Output of a DFT surrogate for real and hypothetical materials:

formula  symmetry  system  method  remark  result
Na$_3$Sn$_2$ClH$_6$  No. 167  -  ML-r2SCAN  -  bulk modulus 15.7 GPa
LaRh$_2$O$_5$  No. 62  -  ML-HSE06  -  predicted band gap 0.16 eV
Ru(10$\bar{1}$1)–monolayer GeS interface  -  -  ML-r2SCAN+rVV10  -  unrelaxed work of separation 3.54 J/m²
Hf6Fe5Sb2P3  P-1  -  ML-r2SCAN  -  energy of formation -0.65 eV/atom
YLa$_{31}$Te$_{32}$S$_{16}$  No. 8  -  ML-HSEsol  -  predicted band gap 1.64 eV
(100) KAlSiO$_4$ surface  No. 82  -  ML-r2SCAN  -  surface energy 1.26 J/m2
Pm-3m PrMg(110) on Fm-3m PbS(110), fit 2  -  -  ML-r2SCAN+rVV10  this method failed a lab check  work of separation 1.92 J/m²
InSb7Te12  C2/m  (112) surface  ML-r2SCAN+rVV10  -  ionization energy 4.87 eV
(103) YGdIn$_2$ surface  No. 139  -  ML-r2SCAN  -  surface energy 1.01 J/m2
(11$\bar{2}$) Y$_2$CdO$_4$ surface  No. 12  -  ML-r2SCAN  -  ionization energy 5.66 eV
amorphous Hf$_{0.55}$Si$_{0.34}$Al$_{0.11}$O$_x$N$_y$ (N/(N+O) = 0.46)  -  -  ML-r2SCAN with HSE06's shift  a learned potential made the glass; this method failed a lab check  predicted Tauc gap 3.81 eV
LaNbN2  P3m1  -  ML-r2SCAN  -  bulk modulus 199 GPa
K$_2$BaB$_3$CN$_2$  No. 5  -  ML-r2SCAN+rVV10  -  predicted band gap 0.00 eV
ZrMo$_2$(110)/hexagonal CdSe(11$\bar{2}$0) interface  -  -  ML-r2SCAN+rVV10 with HSE06 band edges  this method failed a lab check  electron barrier -0.23 eV
Zr$_3$O$_3$N$_2$  No. 8  substitutional F impurity at the O site  ML-HSE06  further charges may be stable  transition level above valence band (+1/0) 3.78 eV
NaMgFeF$_5$  No. 15  -  ML-HSE06  -  predicted band gap 3.96 eV
CuAlCl$_4$  No. 112  H at an interstitial site  ML-DD-RSH-CAM  further charges may be stable  transition level above valence band (0/-1) 4.31 eV
a-Ta$_{0.8}$Si$_{0.2}$O$_{1.46}$N$_{0.63}$/4H-SiC interface  -  -  ML-r2SCAN with hybrid band edges  a learned potential made the glass; this method failed a lab check  electron barrier -0.02 eV
Li2Zn4O5  P-43m  -  ML-HSE06  -  predicted band gap 3.04 eV
Cs$_4$Cu$_3$AgSe$_6$S$_2$  No. 225  -  ML-r2SCAN+rVV10  -  mean electron mass 0.60 m_e
LaSc$_{15}$Ta$_{16}$O$_{64}$  No. 5  neutral La vacancy defect, La-rich  ML-r2SCAN  -  defect formation energy 14.04 eV
MgSc2S4  Imma  -  ML-r2SCAN+rVV10  -  hole mass 0.89 m_e
amorphous Hf$_{0.57}$Zr$_{0.23}$Al$_{0.2}$O$_{1.9}$  -  -  ML-r2SCAN+rVV10  a learned potential made the glass  Young's modulus 149 GPa
Sr$_3$Yb$_2$MoO$_9$  No. 164  -  ML-r2SCAN  -  hole mass 3.6 m_e